# ML estimates for possibly hypothetical materials

When CaThTeO6 in P-31c is calculated with ML-r2SCAN meta-GGA, the predicted SOC-corrected minimum direct gap is 4.21 eV.

We ran ML-GW (G0W0 from r2SCAN) on MgTi3O6 in R-3, No. 148 and found that its predicted SOC-corrected minimum direct gap is 1.15 eV.

When In2Au5F21 in P2/c, No. 13 is calculated with ML-HSE06 hybrid DFT, the predicted SOC-corrected minimum direct gap is 3.83 eV.

We ran ML-r2SCAN meta-GGA on Hg2ScPuO6 in R3, No. 146 and found that its predicted SOC-corrected minimum direct gap is 1.17 eV.

We ran ML-r2SCAN+rVV10 on YbGd3Pb6Br18 in P21/c, No. 14 and found that its predicted SOC-corrected minimum direct gap is 0.54 eV.

When Cs5NaI6 in C2/m, No. 12 is calculated with ML-r2SCAN+rVV10, the predicted SOC-corrected minimum direct gap is 4.04 eV.

When CaGeSeS in Cm, No. 8 is calculated with ML-HSE06 hybrid DFT, the predicted SOC-corrected minimum direct gap is 0.96 eV.

When Lu3InTe6 in R-3, No. 148 is calculated with ML-r2SCAN meta-GGA, the predicted SOC-corrected minimum direct gap is 0.68 eV.